Properties predicted by machine learning for real and hypothetical materials (not simulated directly):

ML-r²SCAN run on Ba4Sr6Sb5N15 [P-1], (011) surface finished: valence band maximum below the vacuum level = 3.1 eV
ML-r2SCAN on a learned potential's paths run on Nb2Ru5GaAs2 [P4/mbm], As migration by the vacancy mechanism, path: the easiest finished: migration barrier = 1.9 eV
ML-HSE run on CeHf3O8 [P-1], (010) surface, from the bulk band edges finished: valence band maximum below the vacuum level = 7.9 eV
ML-r2SCAN+rVV10 run on orthorhombic Ta₅B₆(010) deposited on tetragonal BaMoO₄(101) (remark: this method failed a lab check) finished: work of separation = 1.0 J m-2
ML-r2SCAN+rVV10 run on amorphous As13In8Te50Se29 (remark: a learned potential made the glass) finished: mass density (ρ) = 5.4 g/cm³
ML-r²SCAN run on Y2Si(PO4)2(P2O7) [P21212] finished: high-frequency dielectric constant = 2.5
ML-r²SCAN run on rhombohedral Y₂Th₂UO₁₀ [R-3m], (01-15) surface finished: valence band maximum below the vacuum level = 6.2 eV
ML-r2SCAN+rVV10 run on body-centered cubic Nb(100) deposited on cubic CaTe(100), fit 2 (remark: this method failed a lab check) finished: work of separation = 1.2 J m-2
ML-r²SCAN run on Co₃Pt in contact with a-HfO₂, interfacial oxygen 2 nm⁻² (remark: a learned potential made the glass; this method failed a lab check) finished: EWF = 4.8 eV
ML-r²SCAN run on tetragonal SrCa₂Mg₂Co₄Ni₂₇ [I4/mmm] finished: elastic shear modulus = 71 GPa
ML-r²SCAN run on Pt(Os) alloy at 750 K finished: ΔG_seg at grain boundaries = 0.0 eV
ML-r2SCAN+rVV10 run on triclinic MgSiS₃ [P-1] finished: estimated band gap = 3.2 eV
ML-HSE06 with spin–orbit coupling run on junction between HgZnS (68.75% Hg) and InAlP (75% In) grown on InP(110) (remark: this method failed a lab check) finished: conduction band lineup (second layer measured from the first layer) = 1.0 eV
ML-r²SCAN run on monoclinic Na₄BiIn₃(SeO₄)₈ [C2/m], (20-1) surface finished: valence band maximum below the vacuum level = 7.5 eV
ML-r2SCAN+rVV10 run on trigonal Ba₄Ca₄NiBi₃ [P-3m1] finished: mean linear CTE at 300 K = 17 10⁻⁶/K
ML-r2SCAN+rVV10 run on monoclinic Y₄MgS₇ [C2/m], neutral vacant Mg site, Mg-rich finished: formation enthalpy = 5.5 eV
ML-r²SCAN run on a-(SiO₂)₀.₉₂₅(Y₂O₃)₀.₀₇₅ (remark: a learned potential made the glass) finished: estimated electronic gap counting tail states = 4.9 eV
an ML model of a dielectric-dependent hybrid with spin–orbit coupling run on junction between Na₀.₅Ag₀.₅NbO₃ and LaGa₀.₂₅Y₀.₇₅O₃ grown on LaScO₃(001) (remark: this method failed a lab check) finished: conduction band lineup (second layer measured from the first layer) = 3.3 eV
ML-r²SCAN run on a-(Ga₂O₃)₀.₃₀₁(ZnO)₀.₄₉₆(In₂O₃)₀.₂₀₃ (remark: a learned potential made the glass) finished: static dielectric constant ε0 = 13
ML-GGA-PBEsol run on hexagonal Zr₅RuLa₃ [P6₃/mcm] finished: estimated band gap = 0.0 eV
ML-r2SCAN with hybrid band edges run on amorphous P0.6Os0.4O2.3 on GaN (remark: a learned potential made the glass; this method failed a lab check) finished: conduction band offset (insulator relative to the semiconductor) = 2.0 eV
ML-r2SCAN+rVV10 run on tetragonal zinc tin phosphide (ZnSnP₂) [I-42d], (116) surface finished: surface energy per unit area = 1.0 J m-2
ML-r²SCAN run on orthorhombic B₃W₃Cr₂ [Immm] finished: unscreened plasma frequency = 3.6 eV
ML-r²SCAN run on rhombohedral Cr₈Mn [R-3] finished: estimated band gap = 0.0 eV
ML-r2SCAN+rVV10 with HSE06 band edges run on cubic Cd₉Te₇Se₂ [F-43m], Li incorporated on the Te sublattice, in the growth that favours it most (remark: further charges may be stable) finished: defect formation energy at mid-gap = 1.3 eV
ML-r²SCAN run on triclinic BaMgNF [P-1] finished: total (electronic + ionic) dielectric constant = 17
ML-r²SCAN run on orthorhombic Cs₃NdMo₃O₁₂ [Pnma] finished: me* = 7 m₀
ML-r2SCAN with HSE06's shift run on a-Zr₂₁Te₇₉ (remark: a learned potential made the glass; this method failed a lab check) finished: estimated optical gap E_opt from Tauc extrapolation = 0.9 eV
an ML model of a dielectric-dependent hybrid with spin–orbit coupling run on junction between CaSn₀.₅Ge₀.₅O₃ and La₀.₅Bi₀.₅Al₀.₂₅In₀.₇₅O₃ grown on BaSnO₃(001) (remark: this method failed a lab check) finished: valence band lineup (first layer measured from the second layer) = -1.0 eV
ML-r²SCAN run on rhombohedral PbSn₁₅S₃₂ [R-3m] finished: me* = 0.4 m₀
ML-r2SCAN, quasi-harmonic to first order run on orthorhombic Zr₃Mn₂Ga₂HSe₁₀ [Pmc2₁] finished: mean linear thermal expansion coefficient at 300 K from r2SCAN = 11 10⁻⁶/K
ML-r2SCAN+rVV10 with HSE06 band edges run on trigonal GeO₂(01-11)/tetragonal AgAlS₂(101) stack finished: valence band lineup (film measured from the substrate) = -2.9 eV